# Learned estimates of DFT results for possibly hypothetical materials (not simulated directly)

a-Nb–Mo–C (42 at.% Nb, 18 at.% Mo and 40 at.% C, 2.590 g/cc) was studied in ML-r²SCAN+rVV10 (remark: a learned potential made the glass), where its tensile modulus equals 266 GPa. amorphous Si72Al17B11 oxynitride with 31% N was studied in ML-r²SCAN+rVV10 (remark: a learned potential made the glass), where its ΔEf equals -2.3 eV/atom. A native fluorine interstitial (F_i) in F2Mg (P-31m, trigonal) was studied in ML-HSE06 (remark: further charges may be stable), where its (0/+) thermodynamic transition level above the valence band edge equals 0.8 eV. Within ML-r2SCAN, BeMgN4Ti2 (I-4, tetragonal) (at 300 K) is found to have an isotope-pure lattice thermal conductivity (LTC) of 36 W m-1 K-1. Within ML-r2SCAN, Al2C4Ga6La9Th3 (P-6, hexagonal) is found to have an enthalpy of formation of -0.5 eV/atom. Within ML-PBEsol, a (001)-oriented AlC2FeHfSr surface (P21/m, monoclinic) is found to have a vacuum work function of 2.3 eV. BeCsI4Rb (P21/m, monoclinic) was studied in ML-r²SCAN+rVV10, where its enthalpy of formation equals -1.4 eV/atom. Within ML-r²SCAN with hybrid band edges, the Al0.7Y0.3O1.5–Ge interface (remark: a learned potential made the glass; this method failed a lab check) is found to have a band offset CBM(Al0.7Y0.3O1.5) − CBM(Ge) of 2.8 eV. AcGaTi (R-3m, rhombohedral) was studied in ML-r2SCAN, where its predicted energy band gap equals 0.0 eV. Cs2TeCl2H4 (I4/mmm) was studied in ML-r²SCAN+rVV10, where its effective mass of electrons equals 0.5 m₀. Within ML-r²SCAN+rVV10 with HSE06 band edges, the GaN(11-20) (P63mc)/Rb2CaH4(001) (I4/mmm) interface is found to have a band offset VBM(GaN) − VBM(Rb2CaH4) of 1.9 eV. a (101)-oriented NiTa3 surface (P4/mmm, tetragonal) was studied in ML-r2SCAN, where its vacuum work function equals 4.1 eV. the rhombohedral oxyfluoride-structured YOF(0001)–Os(0001) interface was studied in ML-r²SCAN+rVV10 with HSE06 band edges, where its Ec − EF at the interface equals 3.4 eV. C2CaFe8Pr (P6/mmm, hexagonal) was studied in ML-r2SCAN, where its plasma frequency equals 2.3 eV. Within ML-r2SCAN, a-Al0.6Te0.29Ta0.11Ox (remark: a learned potential made the glass) is found to have a static dielectric constant ε0 of 12. La8Ir5Pt (I-4) was studied in ML-r2SCAN, where its shear modulus equals 20 GPa.